compound	symmetry	theory	result
K2LiGaAs2	Ibam	ML-r²SCAN+rVV10, quasi-harmonic to first order	mean linear thermal expansion coefficient at 300 K from r2SCAN 22.5 ppm/°C
Ho2Cr2C3	C2/m	ML-r²SCAN, quasi-harmonic to first order	mean linear thermal expansion coefficient at 300 K from r2SCAN 6.5 ppm/°C
Mo2N	P6_3/mmc	ML-DFT (r2SCAN)	orientation-averaged linear expansion coefficient α(300 K) 5.1 ppm/°C
Ra4ZrO6	Cm	ML-r²SCAN, quasi-harmonic to first order	mean linear thermal expansion coefficient at 300 K from r2SCAN 11.1 ppm/°C